# Neural-network predictions for real and hypothetical materials (not calculations)

| Formula | Symmetry | System | Theory | Result |
|---|---|---|---|---|
| Hf2TaSeS9 | P4/mcc | - | ML-r2SCAN+rVV10 | bulk over shear modulus 1.6 |
| TbCu4Ni8 | I4/mmm | - | ML-r2SCAN meta-GGA | Young's modulus 189 GPa |
| Rb2AgPtCl5 | P21 | - | ML-r2SCAN with spin–orbit coupling | conduction spin splitting 0 meV |
| SrSnSi2O6 | C2/c | T/K = 300 | ML-r2SCAN+U | frequency below which heat is carried (90%) 316 cm-1 |